compound  space group  system  method  remark  result
MnRuAs  Pnma  (210) surface  ML-r2SCAN meta-GGA  -  work function Φ 4.46 eV
amorphous Sn80Ge12In6Pd2 oxide  -  -  ML-r²SCAN+rVV10  a learned potential made the glass  Young's modulus E 119 GPa
ScGa2 on Si(111)  -  -  ML-r²SCAN with HSE06 band edges  this method failed a lab check  n-type Schottky barrier 0.24 eV
ZnIn14Ge2Rh7  No. 31  Rh/In site exchange, charge: 0  ML-r2SCAN meta-GGA  -  E_f (close antisite pair) 2.21 eV
amorphous Si42Mg40Al12Y6 oxide  -  -  ML-r2SCAN meta-GGA  a learned potential made the glass  energy of formation -3.02 eV atom⁻¹
NiRh2  No. 71  -  ML-HSE06 hybrid DFT  -  predicted band gap E_g 0.00 eV
amorphous Si38Sb28Te34  -  -  ML-r²SCAN+rVV10  a learned potential made the glass  Young's modulus E 32.1 GPa
YNbO4 (yttrium niobate)  No. 15  -  ML-r2SCAN meta-GGA  -  electronic dielectric constant 4.52
KCsMgBr2Cl2  No. 62  -  ML-DD-r²SCANH with spin-orbit coupling  -  predicted band gap E_g 7.67 eV
Y3Ni3Zn  Cmcm  -  ML-r2SCAN meta-GGA  -  plasma frequency 3.07 eV
glassy La35.3Hf7.7O34.2N22.8  -  -  ML-r²SCAN+rVV10  a learned potential made the glass  density (d) 6.68 g/cm3
Y2VPt3Si4  No. 115  -  ML-r2SCAN meta-GGA  -  predicted band gap E_g 0.00 eV
AuIrTe  No. 14  -  ML-G0W0 with spin-orbit coupling  -  predicted band gap E_g 0.30 eV
Bi2O2(SeO4)  No. 68  substitutional Pb on the Bi site  ML-HSE06 hybrid DFT  further charges may be stable  E(0/1-) - E_VBM 0.73 eV
ZrSe3(001) [P21/m]/MoS2(0001) [R3m] heterointerface  -  -  ML-r²SCAN+rVV10 with HSE06 band edges  -  barrier height for holes going from ZrSe3 to MoS2 -0.15 eV
glassy Sn23.9In7.7Ga3.5O64.8  -  -  ML-r²SCAN+rVV10  a learned potential made the glass  Young's modulus E 125 GPa
Mg4Te3P6Pb6Se19  No. 6  -  ML-HSE06 hybrid DFT  -  electronic dielectric constant 8.5
Y2S3 (yttrium(III) sulfide)  No. 2  -  ML-r2SCAN meta-GGA  -  electronic dielectric constant 5.59
I4/mmm BaO2(001) on Fm-3m ScN(100), fit 2  -  -  ML-r²SCAN+rVV10  this method failed a lab check  interface separation energy 0.69 J/m²
KGe  R-3m  -  ML-r2SCAN meta-GGA  -  α_V/3 at 300 K 28.7 ppm/°C
SiO2/HfO2 (amorphous, oxide dipole layer with Tc/Zr = 50/50, Tc + Zr dose: 3.6×10¹⁴ atoms/cm²)  -  -  ML-r2SCAN meta-GGA  a learned potential made the glass; this method failed a lab check; the HfO2 is largely crystalline  threshold voltage shift -0.204 V
Te(Sr2O4)2·2H2O  No. 15  (100) surface plane  ML-r²SCAN+rVV10  -  ionization energy 5.24 eV
SrSnO3(001) (orthorhombic perovskite structure)/Mo(110) interface  -  -  ML-r²SCAN+rVV10 with HSE06 band edges  -  n-type Schottky barrier -0.19 eV
CsAs2S3  No. 44  (011) surface plane, from the bulk band edges  ML-HSE06 hybrid DFT  -  ionization energy 5.34 eV
N (nitrogen)  No. 227  vacancy  ML-r²SCAN with HSE06 band edges  further charges may be stable  E(1+/0) - E_VBM 2.20 eV
glassy Nb3Te7  -  -  ML-r2SCAN meta-GGA  a learned potential made the glass  ε_s 22.3
glassy Si17.4Ta13.7O68.9  -  -  ML-r²SCAN+rVV10  a learned potential made the glass  formation energy E_f -2.97 eV atom⁻¹
Sr5P8  No. 12  (010) surface plane, from the bulk band edges  ML-HSE06 hybrid DFT  -  ionization energy 3.60 eV
Cs6PtO3F  No. 62  -  ML-r²SCAN and r²SCAN+rVV10  -  electronic dielectric constant 3.90
MoSnF6  R-3  (0001) surface, from the bulk band edges  ML-HSE06 hybrid DFT  -  ionization energy 6.64 eV
SmIrIn2  Cmcm  Ir migration by the vacancy mechanism, path: the easiest  ML-r²SCAN on a learned potential's paths  -  E_m 1.81 eV
InGeS2  No. 166  (11-26) surface plane  ML-r²SCAN+rVV10  -  surface energy σ 0.26 J/m²